Rough figures, taken from calculations and perturbed at random

{"compound": "baddeleyite-type HfO2", "system": "nearest-neighbour pair of Mg on the Hf sublattice and Zr substituting for Hf", "method": "approximate HSE06", "binding energy (positive if they attract) (Mg_Hf(0) + Zr_Hf(0) → Mg_Hf–Zr_Hf(0)) [eV]": 0.1}
{"compound": "theta-Al2O3", "system": "Si on Al's site next to interstitial H", "method": "approximate HSE06", "neutral binding energy [eV]": 4.25}
{"compound": "monoclinic ZrO2", "system": "Ca_Zr-Ta_Zr pair", "method": "approximate HSE06", "remark": "the host may rearrange around Ca_Zr–Ta_Zr(+1); the host may rearrange around Ca_Zr(0)", "binding energy (positive if they attract) (Ca_Zr(0) + Ta_Zr(+1) → Ca_Zr–Ta_Zr(+1)) [eV]": 0.24}
{"compound": "cubic Sc2O3", "system": "Al-on-Sc substitution next to Al on the Sc sublattice", "method": "approximate HSE06", "0/-1 thermodynamic level (from VBM) [eV]": 5.4}
{"compound": "α-quartz SiO2", "system": "Ga_Si substitutional defect and a single Ga atom replacing Si side by side", "method": "approximate HSE06", "binding energy associated with Ga_Si(-1) + Ga_Si(0) → Ga_Si–Ga_Si(-1) [eV]": 0.84}
{"compound": "2H-WSe2", "system": "N_Se-V_W complex", "method": "approximate HSE06", "remark": "N_Se–v_W(0) is lower with its parts further apart", "Fermi-level-dependent binding energy at the valence band's top [eV]": -0.42}
{"compound": "3C-SiC", "system": "B_Si-V_Si complex", "method": "approximate HSE06", "remark": "B_Si–v_Si(+1) can rearrange into a lower defect; B_Si–v_Si(0) can rearrange into a lower defect; B_Si–v_Si can rearrange into a lower defect; at or just beyond a band edge in HSE06", "+1/0 level relative to the VBM [eV]": 0.25}
{"compound": "MgO", "space_group": "Fm-3m", "system": "complex of nitrogen at an oxygen site and scandium at a magnesium site", "method": "approximate HSE06", "neutral complex dissociation energy [eV]": 4.62}